Estimates from a network trained on simulations for materials that may not exist (not first-principles results)

iron bismuth vanadium oxide FeBiV$_2$O$_8$ in P2/m
functional: ML-r2SCAN+U
stiffness matrix element C$_{11}$: 154 GPa

ZnNiAs4O12 in C2/c
functional: ML-r2SCAN+U
stiffness matrix element C$_{11}$: 212 GPa

BaZnSr2Ga2 in P-3m1
functional: ML-DFT (r2SCAN)
stiffness matrix element C$_{11}$: 50 GPa

scandium nickel iridium boride ScNi$_2$IrB in P4/mmm
functional: ML-DFT (r2SCAN)
stiffness matrix element C$_{11}$: 339 GPa

BaZnCo$_3$ intermetallic in Cmcm
functional: ML-DFT (r2SCAN)
stiffness matrix element C$_{11}$: 109 GPa

TlIn$_5$Hf$_2$B$_8$O$_{24}$ in R$\bar{3}$
functional: ML-DFT (r2SCAN)
stiffness matrix element C$_{11}$: 249 GPa

Ti$_6$AgCu$_5$ intermetallic in Cmmm
functional: ML-DFT (r2SCAN)
stiffness matrix element C$_{11}$: 203 GPa

CuTeSe$_3$ in C2/m
functional: ML-r2SCAN+rVV10
stiffness matrix element C$_{11}$: 46 GPa

PdPtZn$_2$ intermetallic in P4/mmm
functional: ML-DFT (r2SCAN)
stiffness matrix element C$_{11}$: 270 GPa

CaY$_5$Al$_6$ intermetallic in Immm
functional: ML-DFT (r2SCAN)
stiffness matrix element C$_{11}$: 109 GPa

ZrAlRhPt in Pmmm
functional: ML-DFT (r2SCAN)
stiffness matrix element C$_{11}$: 244 GPa

Ba$_6$Pd$_2$Zn intermetallic in P$\bar{3}$1m
functional: ML-DFT (r2SCAN)
stiffness matrix element C$_{11}$: 26 GPa

Zr3Mn2Ru in P4/mmm
functional: ML-DFT (r2SCAN)
stiffness matrix element C$_{11}$: 192 GPa

strontium tantalum vanadium oxide Sr$_2$TaV$_4$O$_9$ in P4/mmm
functional: ML-DFT (r2SCAN)
stiffness matrix element C$_{11}$: 363 GPa

Sr$_5$Ag$_4$Al intermetallic in P4/mmm
functional: ML-DFT (r2SCAN)
stiffness matrix element C$_{11}$: 51 GPa

BaRhPdSn in Pmm2
functional: ML-DFT (r2SCAN)
stiffness matrix element C$_{11}$: 110 GPa

Y$_2$Al$_3$Ga$_4$Ni$_3$ intermetallic in I4/mmm
functional: ML-DFT (r2SCAN)
stiffness matrix element C$_{11}$: 199 GPa

Mg$_3$V$_{24}$Ge$_2$Te$_{21}$Au$_6$ in P4mm
functional: ML-DFT (r2SCAN)
stiffness matrix element C$_{11}$: 90 GPa

InHg$_2$AgSe$_2$S$_2$ in Cm
functional: ML-r2SCAN+rVV10
stiffness matrix element C$_{11}$: 73 GPa

C$_{20}$H$_{28}$FeNa$_2$O$_{26}$ in C2/m
functional: ML-r2SCAN+U+rVV10
stiffness matrix element C$_{11}$: 35 GPa

Au$_3$SiBi$_2$ in Imm2
functional: ML-DFT (r2SCAN)
stiffness matrix element C$_{11}$: 115 GPa

Mg6Sn2H6IrRh3 in P4/mmm
functional: ML-DFT (r2SCAN)
stiffness matrix element C$_{11}$: 164 GPa

VLaSe$_2$S$_2$ in P$\bar{1}$
functional: ML-r2SCAN+rVV10
stiffness matrix element C$_{11}$: 54 GPa

Zr$_2$Mg intermetallic in I4/mcm
functional: ML-DFT (r2SCAN)
stiffness matrix element C$_{11}$: 109 GPa

SnZnCu$_2$Te$_2$S$_2$ in C2
functional: ML-r2SCAN+rVV10
stiffness matrix element C$_{11}$: 96 GPa

Pt$_2$HfGa intermetallic in P6$_3$/mmc
functional: ML-DFT (r2SCAN)
stiffness matrix element C$_{11}$: 307 GPa

MoIrPt in Imm2
functional: ML-DFT (r2SCAN)
stiffness matrix element C$_{11}$: 553 GPa

SrPd$_3$Zn$_2$ intermetallic in P6/mmm
functional: ML-DFT (r2SCAN)
stiffness matrix element C$_{11}$: 162 GPa

Mn$_2$Ni$_3$Ga intermetallic in C2/m
functional: ML-DFT (r2SCAN)
stiffness matrix element C$_{11}$: 274 GPa

YMg3AsP2 in R3m
functional: ML-r2SCAN+rVV10 and r2SCAN
stiffness matrix element C$_{11}$: 133 GPa

yttrium scandium iron silicide Y$_3$Sc$_6$Fe$_4$Si$_7$ in P$\bar{3}$1m
functional: ML-DFT (r2SCAN)
stiffness matrix element C$_{11}$: 188 GPa

gold tin silicide AuSnSi$_2$ in Fm$\bar{3}$m
functional: ML-DFT (r2SCAN)
stiffness matrix element C$_{11}$: 123 GPa